Within ML-r2SCAN, Hf$_6$SiGeO$_{16}$(0 1 0) surface in No. 9 is found to have a surface energy of 1.57 J/m2.
Within ML-r2SCAN, the (011) surface of GaSbO4 in P21/c is found to have a surface energy of 1.29 J/m2.
Within ML-r2SCAN, V$_{12}$Ge$_3$Sb(1 0 0) surface in No. 202 is found to have a surface energy of 2.31 J/m2.
Ta$_2$LiNaO$_6$(1 1 0) surface in No. 87 was studied in ML-r2SCAN, where its surface energy equals 0.83 J/m2.
a (1 1 1)-oriented triclinic Ga₁₅MnY₁₆O₄₈ surface in P1̄ was studied in ML-r2SCAN, where its surface energy equals 1.42 J/m2.
Zr$_2$CaO$_5$(1 5 0) surface in No. 63 was studied in ML-r2SCAN, where its surface energy equals 1.01 J/m2.
Within ML-r2SCAN, SnRh$_2$SrP(0 0 1) surface in No. 129 is found to have a surface energy of 0.98 J/m2.
Within ML-r²SCAN+rVV10, the (201) surface of K2Th2PuTe6 in C2/m is found to have a surface energy of 0.38 J/m2.
Within ML-r2SCAN, SiBAsO$_6$(2 0 $\bar{1}$) surface in No. 4 is found to have a surface energy of 0.82 J/m2.
AlMg$_2$CuSe$_4$(1 0 1) surface in No. 82 was studied in ML-r²SCAN+rVV10, where its surface energy equals 0.66 J/m2.
The (100) surface of As2TeSe2 in C2/m was studied in ML-r²SCAN+rVV10, where its surface energy equals 0.20 J/m2.
Within ML-r2SCAN, the (100) surface of La11Cu4Si6 in C2/m is found to have a surface energy of 0.82 J/m2.